# Output of a DFT surrogate

[ML-r2SCAN+rVV10] melt-quenched amorphous gallium-silicon-sulfur (9 at.% Ga, 6 at.% Si and 85 at.% S) (remark: a learned potential made the glass): Young modulus = 13 GPa
[ML-r2SCAN with HSE06 band edges] TiZn3 on CdSe(000-1) (remark: this method failed a lab check): n-type Schottky barrier height = 0.1 eV
[ML-r2SCAN] Sr3Rb4O5 (C2/c): predicted band gap = 2.0 eV
[an ML model of the study of adsorption in HSE06+D4 (starting from r2SCAN's structures)] InTiZr6(20-1) (Pm): energy change on sulfur adsorption using the HSE06 hybrid functional with Grimme's D4 dispersion = -3.9 eV
[ML-HSE06] AlP (aluminum phosphide) (F-43m), point defect Cr_Al (remark: further charges may be stable): (0/−1) charge transition level above the VBM = 1.5 eV
[ML-r2SCAN+rVV10] melt-quenched amorphous hafnium-silicon-nitrogen (7 at.% Hf, 85 at.% Si and 8 at.% N, mass density 2.364 g cm⁻³) (remark: a learned potential made the glass): Young modulus = 121 GPa
[ML-r2SCAN] In2GaCo3Mo6C3 (P4/mmm): predicted band gap = 0.0 eV
[ML-r2SCAN+rVV10] HgAg2SiS4 (I-4): predicted band gap = 1.1 eV